# ML estimates for known or invented materials (not simulated directly)

With ML-DFT (r2SCAN), we obtain for Y2Ti2GeSi (P4mm, #99) a K0 of 93 GPa.

Calculations on La7ZnP2 (Pmc21, #26) with ML-DFT (r2SCAN) yield a K0 of 43 GPa.

With ML-r²SCAN+rVV10, we obtain for NaLiSnSb (Fmmm, #69) a K0 of 29 GPa.

Calculations on NaTlGa2Te4 (P4/mcc, #124) with ML-DFT (r2SCAN) yield a K0 of 23 GPa.

Calculations on Ni2SiO4 (Fd-3m) with ML-DFT (r2SCAN) yield a K0 of 227 GPa.

Calculations on Cs4RbLiPC6O10 (Pnma, #62) with ML-DFT (r2SCAN) yield a K0 of 20 GPa.

Calculations on ThNi2Ge2 (C2/m, #12) with ML-DFT (r2SCAN) yield a K0 of 137 GPa.

Calculations on CrMnSi4 (P42/n, #86) with ML-DFT (r2SCAN) yield a K0 of 180 GPa.

With ML-r²SCAN+U, we obtain for YCuO4 (I41/a) a K0 of 150 GPa.

With ML-r²SCAN+rVV10, we obtain for CaLuAgTe3 (Pnma, #62) a K0 of 42 GPa.

With ML-DFT (r2SCAN), we obtain for Sc3Si9NiRu12Au9 (P-421m, #113) a K0 of 188 GPa.

Calculations on Ba2InF7 (P212121, #19) with ML-DFT (r2SCAN) yield a K0 of 55 GPa.

Calculations on Ca2Ni4InAs3 (P-4m2, #115) with ML-DFT (r2SCAN) yield a K0 of 104 GPa.

With ML-r²SCAN+rVV10, we obtain for Cu2BiSe (P21/c) a K0 of 56 GPa.

With ML-DFT (r2SCAN), we obtain for Nb4Sn3 (I-43d, #220) a K0 of 141 GPa.

Calculations on In3PTe3 (Cm, #8) with ML-r²SCAN+rVV10 yield a K0 of 36 GPa.